Properties predicted by machine learning for real and hypothetical materials (not calculations):

When monoclinic Be7Cd7In2S18Te [Cm] is calculated with ML-HSE, the estimated energy gap is 1.32 eV.
When tetragonal Bi31CoO32Se16 [P4mm] is calculated with ML-HSE, the estimated energy gap is 1.08 eV.
When monoclinic Ca2NbO6Y [P21/c] is calculated with ML-HSE, the estimated energy gap is 5.02 eV.
When rhombohedral Hf2N9P3S4Y16 [R-3m] is calculated with ML-HSE, the estimated energy gap is 0.00 eV.